Machine-learning estimates for materials that may not exist (not first-principles results):

According to ML-DFT-r2SCAN, Cs3AcSb2O8 in P-3m1 has an effective mass of electrons of 0.5 m0.